Surrogate-model predictions

zinc-blende ZnTe, Au interstitial [+1]
functional: ML-estimated r2SCAN
diffusion barrier: 0.38 eV

CdTe (F-43m), migration of interstitial indium, zinc-blende, charge +3
functional: estimated HSE06
migration energy: 1.04 eV

InGaZnO4, -1 state of H atom at an interstitial site, ordered crystalline
functional: surrogate r2SCAN
energy barrier for diffusion (excluding formation): 1.01 eV

Sc2O3 (Ia-3), interstitial Hf diffusion, bixbyite, charge 0
functional: estimated HSE06
migration barrier: 2.22 eV

SiC (P63mc), migration of interstitial indium, 4H, charge +3
functional: ML-predicted r2SCAN
diffusion barrier: 2.28 eV

ZrO2, mobile interstitial C carrying total charge -2, tetragonal
functional: estimated HSE06
energy barrier for diffusion (excluding formation): 1.71 eV

wurtzite GaN, Re atom at an interstitial site in the +2 charge state
functional: ML-predicted r2SCAN
migration barrier: 1.33 eV

GaP (F-43m), +2 state of C_P bound to a nearest-neighbour P vacancy, zinc-blende
functional: ML-predicted r2SCAN
migration enthalpy: 2.38 eV

rock-salt TaC, Ca_Ta with a neighbouring V_Ta
functional: estimated r2SCAN
migration barrier: 4.72 eV

TiO2, Cl_O with a neighbouring V_O [+1], rutile
functional: ML-predicted r2SCAN
kinetic barrier to long-range diffusion: 2.22 eV

ZnSe, interstitial S atom in the 0 charge state, zinc-blende
functional: estimated HSE06
migration barrier: 0.75 eV

WS2, -1 state of Sb_i, bulk 2H
functional: surrogate r2SCAN
diffusion barrier: 0.97 eV

BAs, Ge interstitial in the +4 charge state, zinc-blende
functional: ML-r2SCAN
diffusion barrier: 2.72 eV

Si2N2O, I_i with charge +3, orthorhombic
functional: ML-predicted r2SCAN
energy barrier for diffusion (excluding formation): 1.23 eV

Ge (Fd-3m), 0 state of Sb_Ge–V_Ge pair, diamond-cubic
functional: ML-predicted HSE06
activation energy for migration: 0.94 eV

rock-salt MgO, interstitial Y atom, q = +3
functional: estimated r2SCAN
kinetic barrier to long-range diffusion: 2.92 eV

Y3Al5O12 (Ia-3d), interstitially diffusing Hf in the +4 charge state, garnet
functional: estimated r2SCAN
hopping barrier for long-range diffusion: 1.74 eV

wurtzite ZnO, Te interstitial carrying total charge +2
functional: surrogate r2SCAN
migration barrier: 0.82 eV

ZnS (F-43m), W_i [0], zinc-blende
functional: ML-HSE06
rate-limiting migration barrier: 1.21 eV